Machine-learning estimates for known or invented materials (not calculations).

Li5Si2Ge3H5F30 in P-1 by ML-r2SCAN -> formation energy per atom -2.8 eV/atom
SrGeN2 in Pna21, (100) surface by ML-r²SCAN+rVV10 -> VBM depth below vacuum 3.4 eV